Formula, Space group, System, Theory, Remark, Result
88HfO2·4.7Sc2O3·7.3MgO glass, -, -, ML-r²SCAN+rVV10, a learned potential made the glass, formation energy -3.70 eV atom⁻¹
P2SbO2(SeO3)2Cl, P1, -, ML-r2SCAN, without LO-TO splitting, maximum zone-center phonon frequency (no LO-TO splitting) 1194 1/cm
AgAlO2, R32, at 300 K, ML-r2SCAN, -, isotopically pure lattice thermal conductivity 22.8 W/m·K
Mg2LaNbO6, Pc, (10-1) surface, ML-r2SCAN, -, surface energy per unit area 1.41 J m⁻²
AlGaSb2, P31, -, ML-r²SCAN+rVV10, without LO-TO splitting, maximum zone-center phonon frequency (no LO-TO splitting) 323 1/cm
triclinic C15Rb12ClF2N3O3, "P-1, No. 2", -, ML-r²SCAN+rVV10, -, electron effective mass m* 2.59 m₀
diamond(110) covered by Yb, -, -, ML-r2SCAN, -, interfacial energy 3.35 J m⁻²
hexagonal YScO3 (10-10) surface, "P63cm, No. 185", -, ML-RPBE, -, RPBE-calculated nitrogen adsorption energy ΔE_N* 1.88 eV